Estimates from a network trained on simulations (not calculations)

## TaC/3C-SiC (100)
ML-r²SCAN with HSE06 band edges results
remark: this method failed a lab check
barrier height Φ_Bn: 0.3 eV